- Be₃SeS₂ (Cc), Se on the Be site (Se_Be), defect formation energy minimized over growth conditions: ML-r2SCAN with HSE06 band edges (remark: further charges may be stable) formation energy (EF = Eg/2) 3.31 eV
- Cs₆OTe (P2₁/m): ML-r2SCAN+rVV10 predicted bandgap 0.00 eV